README: all listed values are machine-learned estimates of what the stated method would give and should not be cited as calculations or measurements. Some random noise has been added.

Result for an extra W atom between lattice sites held at a vacancy with two P on neighbouring lattice sites in germanium, estimated HSE06 level, capture energy (drop in energy on adding one neutral interstitial to the neutral cluster): 3.35 eV.
The estimated HSE06 number for the pair dissociation energy (energy needed to split the neutral pair into isolated neutral defects) of Be occupying one In site with the Ta interstitial as its nearest neighbour in zinc-blende InP is 2.1 eV.
For a single Ta interstitial added to the vacancy-centred Sn4V cluster in silicon, the sequential binding energy (energy with which the preformed neutral cluster holds one further neutral interstitial) expected from estimated HSE06 is 1.2 eV.
Note on a pair of adjacent defects in polar orthorhombic HfO2 comprising an extra Co atom between lattice sites and the Ru_i defect: pair binding energy (energy of the isolated neutral defects minus that of the neutral pair) with estimated HSE06 is 0.2 eV.
Estimated work of separation (relaxed separated slabs minus the joined interface, per unit area, with the impurity on its preferred side) for Cr(110) on PbWO4(101) (scheelite structure) with O at 0.61 monolayer coverage trapped beneath the film (remark: not checked against measurements) (estimated r2SCAN): 0.2 J/m2.
The short answer is that the estimated r2SCAN bulk-to-interface segregation energy for substitutional Sn on the Si site at the NbCo2Ga (relaxed from COD 1524143)/Si(001) interface (remark: an idealized interface) is -1.5 eV.
Estimated HSE06 defect binding energy (pair and separate parts all uncharged, positive means bound) for the Se_Si substitutional defect directly beside the Al-on-Si substitution in SiGe, ordered as zinc blende (the real alloy is random): 1.7 eV.
The defect binding energy (pair and separate parts all uncharged, positive means bound) for the nearest-neighbour configuration of the Na interstitial and the N_i defect in SiGe, ordered as zinc blende (the real alloy is random), according to estimated HSE06, is 1.4 eV.
We report the estimated r2SCAN interfacial work of separation for Sn(100) bonded to antifluorite-type Li2O(111) with 5.1 atoms/nm² of B in between (remark: not checked against measurements) as 0.40 J/m².
In this work, the relaxed work of separation (impurity left on the energetically preferred surface) for Ag(001) in contact with CdF2(111) (fluorite structure) across an interface containing 11.0 atoms/nm² of N (remark: not checked against measurements) at the estimated r2SCAN level is 0.0 J/m².
The defect-pair binding energy obtained with estimated HSE06 for substitutional Ga on the Si site paired with the N_i defect at nearest-neighbour distance in SiGe, ordered as zinc blende (the real alloy is random) (remark: all defects neutral) is 0.7 eV.
System: the first-neighbour pair formed by an adsorbed N atom and an added Ru atom on top of the layer in monolayer MoSe2; functional: estimated HSE06; binding energy (energy released when two neutral defects form a neutral pair): 2.2 eV.
According to estimated r2SCAN, the segregation energy (best interface site versus semiconductor bulk, negative values favour pile-up) for Sn occupying one Si site in the interfacial region of NiZn/Si(001) (remark: an idealized interface) equals about -0.5 eV.
The short answer is that the estimated HSE06 neutral-interstitial binding energy for one Na atom in an interstitial position attached to a vacancy with one Te on neighbouring lattice sites in germanium is about 1.5 eV.
For Os(0001) on delafossite-type PtCoO2(01-12) with Cl at 5.8 atoms per nm² between them (remark: this method has passed no lab check, and failed one on pairs that react), we find the estimated r2SCAN+rVV10 work of separation (relaxed, with the impurity staying on whichever surface gives the lower energy) to be about 0.79 J/m².
